# A fitted model's guesses for known or invented materials

Calculations on MgPt(PO4)2 (P-3, trigonal) with ML-r²SCAN yield an effective mass of conduction electrons within the a–b plane of 7.9 m_e.
Calculations on Yb4Tm2In12Ir3Au6 (P-62m, hexagonal) with ML-r²SCAN yield a C13 of 70 GPa.
Calculations on AlVFe15B9 (P-62c) with ML-r²SCAN yield a ρ × λ (best axis) of 17.2 ×10⁻¹⁶ Ω m².
With ML-r2SCAN+rVV10, we obtain for Ca5Al2Sb6 (Pbam, orthorhombic) a speed of longitudinal sound waves of 4.37 km/s.
With ML-r²SCAN, we obtain for GaPaBr6Cl2 (P1, triclinic) an estimated direct band gap of 2.14 eV.
Calculations on SnMn2O6 (P4, tetragonal) with ML-r²SCAN yield a magnetic moment per atom of 0.000 μ_B/atom.
With ML-r²SCAN, we obtain for SrMgGa2Si3Pd10 (P-4) a Young's modulus of 113 GPa.
With ML-r2SCAN+rVV10, we obtain for Ca2IrC (Immm, orthorhombic) a hyperbolic bandwidth of 0.495 eV.
With ML-r²SCAN, we obtain for AlH3SiCO3 (P21/c, monoclinic) (at 300 K) a median heat-carrier lifetime of 8.1 ps.
Calculations on Hg2Sb3Cl (C2/c) with ML-r²SCAN yield a RI of 3.63.
Calculations on Li3InI6 (C2, monoclinic) with ML-HSE yield an estimated fundamental gap including spin–orbit effects of 2.57 eV.
With ML-r2SCAN + SOC, we obtain for C2H6ClN5O4 (P4bm, tetragonal) a valence-band spin splitting of 0.00 meV.